Q: What does ML-r2SCAN give for the (100) facet of ErAsTe in Pnma (remark: 4f levels left out)?
A: The IP is 4.5 eV.

Task: estimate the ML-r2SCAN result for the (010) facet of ZrZnCa₂S₅ in Cmc2₁.
Answer: IP 6.0 eV

Q: What does ML-r2SCAN give for the (111) facet of Rb₂S in Fm3̄m?
A: The IP is 3.0 eV.

Task: estimate the ML-r2SCAN result for the (112̄0) facet of MgHg₄S₅ in R3m.
Answer: IP 5.8 eV

Task: estimate the ML-r²SCAN+rVV10 result for the (110) facet of CoRb₃Te₃ in Cmce.
Answer: IP 3.6 eV

Q: What does ML-r2SCAN give for the (311̄) facet of RhGa₂Na₃O₆ in C2/m?
A: The IP is 4.1 eV.

Task: estimate the ML-r2SCAN result for the (110) facet of C₈H₁₄O₂N₂ in P1̄.
Answer: IP 6.0 eV

Task: estimate the ML-r²SCAN+rVV10 result for the (010) facet of Ga₄Ca₃GeS₁₀ in P1̄.
Answer: IP 5.5 eV

Task: estimate the ML-r2SCAN result for the (111) facet of SnCa₃Te₄ in Cmmm.
Answer: IP 4.7 eV

Q: What does ML-r²SCAN+rVV10 give for the (101) facet of Bi₃TlO₆ in Pnnm?
A: The IP is 5.2 eV.

Task: estimate the ML-r²SCAN+rVV10 result for the (010) facet of ZrOI₂ in Imm2.
Answer: IP 6.0 eV

Task: estimate the ML-r²SCAN+rVV10 result for the (105) facet of TaInZn₂N₄ in I4̄2m.
Answer: IP 5.1 eV

Task: estimate the ML-r²SCAN+rVV10 result for the (110) facet of SrSiAs₂ in I4̄2d.
Answer: IP 4.1 eV

Task: estimate the ML-r²SCAN+rVV10 result for the (110) facet of PbN₄S₄ in I4/mcm.
Answer: IP 5.8 eV

Task: estimate the ML-r²SCAN+U+rVV10 result for the (100) facet of ZrNi₂O₄ in Fd3̄m.
Answer: IP 6.3 eV

Q: What does ML-r²SCAN+U give for the (210) facet of NiGeO₃ in Pbca?
A: The IP is 7.0 eV.

Task: estimate the ML-r²SCAN+U result for the (100) facet of NiMgSiTe₄ in Pnma.
Answer: IP 5.2 eV

Task: estimate the ML-r2SCAN result for the (101̄) facet of In₂SiO₅ in C2/c.
Answer: IP 7.3 eV

Q: What does ML-r²SCAN+rVV10 give for the (0001) facet of Bi₂Ag₃RbCs₂ in R3̄m?
A: The IP is 2.8 eV.

Task: estimate the ML-r2SCAN result for the (110) facet of Sc₆Sr₄O₁₂Te in I4̄3m.
Answer: IP 4.0 eV

Q: What does ML-r²SCAN+rVV10 give for the (11-20) surface of HgBe4Te2Se2 in P3m1?
A: The IP is 5.1 eV.

Task: estimate the ML-r²SCAN+U+rVV10 result for the (010) facet of Rh₃CrO₆ in Pc.
Answer: IP 5.4 eV

Task: estimate the ML-r2SCAN result for the (110) facet of CaGeO₃ in Cmcm.
Answer: IP 6.2 eV

Task: estimate the ML-r²SCAN+rVV10 result for the (112̄0) facet of Sn₂Be₂MgTe₅ in R3m.
Answer: IP 4.9 eV